1. LaY₃As₄O₁₆ (P222₁, No. 17), Hᵢ center: ML-r²SCAN with HSE06 band edges (remark: further charges may be stable) transition level above valence band (0/-1) 3.9 eV
2. CuGaS2 (Pna21), Cu on Ga's site: ML-DD-RSH-CAM (remark: further charges may be stable) transition level above valence band (0/-1) 0.9 eV
3. ordered In₃AsSe₂.₅S₀.₅ (Cm, No. 8), Vac(S) center: ML-r²SCAN+rVV10 with HSE06 band edges (remark: further charges may be stable) transition level above valence band (0/-1) 1.3 eV
4. YBS₃O₁₂ (C2/c, No. 15), La(Y) center: ML-r²SCAN with HSE06 band edges (remark: further charges may be stable) transition level above valence band (0/-1) 6.5 eV
5. Cu₂BeSiSe₄ (I4̄2m, No. 121), P(Si) center: ML-hybrid DFT (HSE06) (remark: further charges may be stable) transition level above valence band (0/-1) 0.9 eV
6. ordered In₀.₅Al₀.₅As (P4̄m2, No. 115), C(As) center: ML-r²SCAN+rVV10 with HSE06 band edges (remark: further charges may be stable) transition level above valence band (0/-1) 0.0 eV
7. olivine magnesium orthogermanate, F(O) center: ML-r²SCAN with HSE06 band edges (remark: further charges may be stable) transition level above valence band (0/-1) 4.4 eV
8. Au₂HgSiSe₄ (Pmn2₁, No. 31), Vac(Au) center: ML-hybrid DFT (HSE06) (remark: further charges may be stable) transition level above valence band (0/-1) 0.0 eV
9. AgZn₂GaSe₄ (I4̄2m, No. 121), N(Se) center: ML-DD-RSH-CAM (remark: further charges may be stable) transition level above valence band (0/-1) 0.4 eV
10. BiGa₂Te₃ (C2/m, No. 12), Vac(Bi) center: ML-r²SCAN+rVV10 with HSE06 band edges (remark: further charges may be stable) transition level above valence band (0/-1) 0.2 eV
11. calcium sulfate (I4₁/a, No. 88), F(O) center: ML-r²SCAN with HSE06 band edges (remark: further charges may be stable) transition level above valence band (0/-1) 3.8 eV
12. ordered CaSe₀.₂S₀.₈ (I4̄m2, No. 119), Li(Ca) center: ML-hybrid DFT (HSE06) (remark: further charges may be stable) transition level above valence band (0/-1) 0.5 eV
13. bismuth antimonate (C2/c, No. 15), As(Sb) center: ML-r²SCAN with HSE06 band edges (remark: further charges may be stable) transition level above valence band (0/-1) 3.6 eV
14. Rb₂Li₁₄Pb₃O₁₄ (Immm, No. 71), Cl(O) center: ML-r²SCAN with HSE06 band edges (remark: further charges may be stable) transition level above valence band (0/-1) 3.0 eV
15. Ni₂HgGeS₄ (Pmn2₁, No. 31), Vac(S) center: ML-r²SCAN with HSE06 band edges (remark: further charges may be stable) transition level above valence band (0/-1) 1.1 eV
16. Mg₃Sn₃As₄P₂ (Cm, No. 8), Mn(Sn) center: ML-hybrid DFT (HSE06) (remark: further charges may be stable) transition level above valence band (0/-1) 0.4 eV
17. Ag3NbSe2S2 (Cmm2), Al on Nb's site: ML-hybrid DFT (HSE06) (remark: further charges may be stable) transition level above valence band (0/-1) 0.5 eV
18. MgAl₂Te₄ (I4̄, No. 82), Vac(Te) center: ML-hybrid DFT (HSE06) (remark: further charges may be stable) transition level above valence band (0/-1) 2.1 eV
19. SrLaAlGeO₆ (R3, No. 146), Eu(Sr) center: ML-hybrid DFT (HSE06) (remark: further charges may be stable) transition level above valence band (0/-1) 5.0 eV
20. Al₅As₃SeS₂ (Pmc2₁, No. 26), Hᵢ center: ML-r²SCAN+rVV10 with HSE06 band edges (remark: further charges may be stable) transition level above valence band (0/-1) 1.5 eV
21. TeSe (P1, No. 1), I(Se) center: ML-r²SCAN+rVV10 with HSE06 band edges (remark: further charges may be stable) transition level above valence band (0/-1) 0.8 eV
22. MgGeSb2 (I-42d), Sb on Ge's site: ML-r²SCAN+rVV10 with HSE06 band edges (remark: further charges may be stable) transition level above valence band (0/-1) 0.9 eV
23. Na2BiSbSe4 (Cm), Al on Na's site: ML-r²SCAN with HSE06 band edges (remark: further charges may be stable) transition level above valence band (0/-1) 1.5 eV
24. BaY4Si5O17 (P21/m), La on Ba's site: ML-r²SCAN with HSE06 band edges (remark: further charges may be stable) transition level above valence band (0/-1) 6.4 eV
25. YCuTe2 (P3m1), N on Te's site: ML-r²SCAN+rVV10 with HSE06 band edges (remark: further charges may be stable) transition level above valence band (0/-1) 0.0 eV
26. Ag₂CdSiSe₄ (Pmn2₁, No. 31), Vac(Se) center: ML-r²SCAN with HSE06 band edges (remark: further charges may be stable) transition level above valence band (0/-1) 1.3 eV
27. FeNSe (P2₁/c, No. 14), Vac(Fe) center: ML-r²SCAN with HSE06 band edges (remark: further charges may be stable) transition level above valence band (0/-1) 0.6 eV
28. CdHfSi₃O₉ (P6̄c2, No. 188), F(O) center: ML-DD-RSH-CAM (remark: further charges may be stable) transition level above valence band (0/-1) 7.3 eV
29. KInAs₄ (Pnma, No. 62), N(As) center: ML-r²SCAN with HSE06 band edges (remark: further charges may be stable) transition level above valence band (0/-1) 0.9 eV
30. Ge(TeO₃)₂ (P2₁/c, No. 14), F(O) center: ML-r²SCAN with HSE06 band edges (remark: further charges may be stable) transition level above valence band (0/-1) 4.1 eV
31. BaMg₃(CO₃)₄ (R32, No. 155), Oᵢ center: ML-hybrid DFT (HSE06) (remark: further charges may be stable) transition level above valence band (0/-1) 2.5 eV
32. ordered Mg₀.₅Hg₀.₅SnAs₂ (I4̄, No. 82), O(As) center: ML-DD-RSH-CAM (remark: further charges may be stable) transition level above valence band (0/-1) 0.4 eV